These calculated values have been blurred a little, so none is exact

monoclinic hafnium dioxide, sodium diffusing interstitially, q=+1
functional: approximate r²SCAN
migration barrier (within the (-1 0 2) plane): 2.56 eV

4H-silicon carbide, chlorine–vacancy complex (ClC–VC)
functional: approximate HSE06
remark: Cl_C–v_C(+5) may not be converged; Cl_C–v_C(+4) may not be converged
transition level below conduction band (+5/+4): 3.28 eV

rutile germanium oxide, migration of the Sc_{Ge}–V_{Ge} pair, q=-5
functional: approximate r²SCAN
remark: The guest and the vacancy have formal charges of one sign, so they may repel, and be kept together only by the definition
migration barrier (along [0 0 1]): 2.87 eV

orthorhombic disilicon dinitride oxide, carbon diffusing interstitially, q=0
functional: approximate HSE06
remark: At the highest saddle the closed shell isn't the lowest electronic state
migration barrier (in all three dimensions): 3.38 eV

anatase TiO2 (I41/amd), N on O's site next to Y on Ti's site
functional: approximate HSE06
remark: N_O–Y_Ti(+6) may not be converged; N_O–Y_Ti(+4) has rearranged away from the named sites; N_O–Y_Ti(+4) may not be converged; the host may rearrange around N_O–Y_Ti(+4); the host may rearrange around N_O–Y_Ti(+6)
transition level above valence band (+6/+4): 1.42 eV

2H-tungsten disulphide (P63/mmc, no. 194), tantalum–vacancy complex (TaW–VW)
functional: approximate HSE06
transition level above valence band (-1/-2): 0.09 eV

zinc-blende ZnTe, phosphorus–phosphorus complex (PTe–PTe)
functional: approximate HSE06
binding energy (positive if they attract) (P_Te(-1) + P_Te(-1) + 2 h⁺ → P_Te–P_Te(0)): 0.09 eV

wurtzite aluminum nitride (P63mc, no. 186), hafnium–zirconium complex (HfAl–ZrAl)
functional: approximate HSE06
transition level above valence band (+1/0): 4.42 eV